- cubic Bi3Pd12Mn (Im-3m): ML-DFT (r2SCAN) estimated energy gap 0.0 eV